# A fitted model's guesses for possibly hypothetical materials

zinc selenide/Zn0.25Mg0.75Se0.75Te0.25 heterojunction, pseudomorphic on GaSb(110); ML-HSE06 + spin-orbit coupling (remark: this method failed a lab check); VBO (ZnSe relative to Zn0.25Mg0.75Se0.75Te0.25) 0.34 eV
TaV3SnPd5 in Cm; ML-r2SCAN meta-GGA; modulus of rigidity 66 GPa